Estimates for ideal, clean interfaces

| formula | method | remark | work of separation [J/m²] |
|---|---|---|---|
| Fm3̄m Au (100)/Fm3̄m AgBr (100) interface | estimated r2SCAN+rVV10 | this method failed a lab check: work of separation | 1.18 |
| P6₃/mmc Sr (0001)/Pm3̄m YAg (111) interface | estimated r2SCAN+rVV10 | - | 1.38 |
| C2/m CuAl (112̄)/I4/mmm WSi₂ (101) interface | estimated r2SCAN+rVV10 | - | 2.9 |
| R-3m MoB2(10-14) on Pm-3m LiTl(110) | estimated r2SCAN+rVV10 | - | 1.93 |
| Fd3̄m LuIr₂ (100)/Pnma NaMgF₃ (010) interface | estimated r2SCAN+rVV10 | this method failed a lab check: work of separation | 1.41 |
| Fm3̄m TaC (100)/P4/nmm ThOS (001) interface | estimated r2SCAN+rVV10 | this method failed a lab check: work of separation | 0.8 |
| C2/m CoGe (001)/Fm3̄m ThO₂ (111) interface | estimated r2SCAN+rVV10 | this method failed a lab check: work of separation | 1.61 |
| Fd3̄m LaPt₂ (100)/Cmcm ScGe₂ (010) interface | estimated r2SCAN+rVV10 | - | 2.96 |
| Fm3̄m ScAs (100)/F4̄3m AlP (100) interface | estimated r2SCAN+rVV10 | this method failed a lab check: work of separation | 1.52 |
| Fm-3m Al(110) on P21/m TaS3(10-1) | estimated r2SCAN+rVV10 | - | 0.62 |
| Fm-3m Cu(100) on Pa-3 RuS2(100) | estimated r2SCAN+rVV10 | this method failed a lab check: work of separation | 1.94 |
| P6₃/mmc Zr₃Al₃C₅ (0001)/P6₃/mmc Hf (101̄0) interface | estimated r2SCAN+rVV10 | - | 3.09 |
| F4̄3m GaAs (110)/P3̄m1 TiS₂ (0001) interface | estimated r2SCAN+rVV10 | - | 0.26 |
| Pm-3m KZnF3(100) on Immm RbO(011) | estimated r2SCAN+rVV10 | - | 0.39 |
| Cmcm ZrSi2(010) on P4/mmm MnGa(001) | estimated r2SCAN+rVV10 | - | 3.66 |
| F4̄3m BN (100)/F4̄3m GaSb (110) interface | estimated r2SCAN+rVV10 | - | 0.89 |
| R-3m Th3N4(0001) on P-3m1 CaI2(0001) | estimated r2SCAN+rVV10 | - | 0.22 |
| I4/mcm Zr₂Ni (101)/Fm3̄m LaSe (100) interface | estimated r2SCAN+rVV10 | - | 1.83 |
| P4₂/nmc Nb₄O₅ (201)/P6₃/mmc Al₅C₃N (0001) interface | estimated r2SCAN+rVV10 | this method failed a lab check: work of separation | 2.42 |
| P4/mmm NbIr (101)/P6/mmm VB₂ (101̄2) interface | estimated r2SCAN+rVV10 | - | 4.57 |
| P4₂/nmc Nb₄O₅ (100)/P4̄m2 AlInP₂ (112) [zincblende (110)] interface | estimated r2SCAN+rVV10 | this method failed a lab check: work of separation | 2.29 |
| F4̄3m GaSb (100)/Fm3̄m Mg₂Si (110) interface | estimated r2SCAN+rVV10 | - | 0.98 |
| Pnma Sr₃SiO (010)/P2/c InNbO₄ (010) interface | estimated r2SCAN+rVV10 | - | 1.51 |
| Fm-3m Co2MnSi(110) on Fd-3m LaRu2(110) | estimated r2SCAN+rVV10 | - | 3.78 |
| In (101)/SrF₂ (111) | estimated r2SCAN+rVV10 | this method failed a lab check: a work of adhesion's change between two substrates | 0.27 |
| P6₃/mmc Ta₂AlC (0001)/F4̄3m BN (110) interface | estimated r2SCAN+rVV10 | this method failed a lab check: work of separation | 3.44 |
| Fm3̄m NdTe (100)/Pbcn AlTaO₄ (001) interface | estimated r2SCAN+rVV10 | this method failed a lab check: work of separation | 1.08 |
| Pnma IrSi (011)/R3̄m Sr₂NI (0001) interface | estimated r2SCAN+rVV10 | this method failed a lab check: work of separation | 0.33 |
| NiAl (110)/ZrN (110) | estimated r2SCAN+rVV10 | this method has passed no lab check, and failed one on pairs that react | 2.88 |
| Pm3̄m TaIr₃ (111)/Pnnm OsAs₂ (010) interface | estimated r2SCAN+rVV10 | this method failed a lab check: work of separation | 3.25 |
| Pm3̄m PdCu₃ (100)/R3̄c Ga₂O₃ (011̄2) interface | estimated r2SCAN+rVV10 | this method failed a lab check: work of separation | 1.68 |
| Pnma GeSe (001)/Fm3̄m BaF₂ (110) interface | estimated r2SCAN+rVV10 | - | 0.21 |